Estimates, from a fitted model

Columns: ML-estimated elastic constant C11 [gigapascals]; ML-estimated heat of formation [eV/atom]; ML-estimated highest optical phonon frequency [THz]
scandium barium oxide (Sc$_{2.79}$Ba$_{0.05}$O$_4$): 295, -3.94, 20.9
intermetallic SrCa$_3$Mg$_2$Pt: 47.8, -0.38, 6.95
ZnCo2S4: 160, -0.62, 11.7
aluminum scandium nitride (Al$_{0.3}$Sc$_{0.7}$N) (P6$_3$mc): 336, -1.93, 21.7
manganese cobalt germanide (Mn$_{2.8}$Co$_{0.2}$Ge): 163, -0.15, 8.78
SiBi$_2$Se$_5$: 61, -0.39, 12.6
SeF6 (Im-3m): 8.0, -1.59, 25.4
neodymium iron oxide (Nd$_2$FeO$_4$): 229, -3.07, 18.0
PbMg0.54Nb0.46O3: 177, -2.20, 23.4
Ti0.91Pb0.09: 170, -0.15, 8.63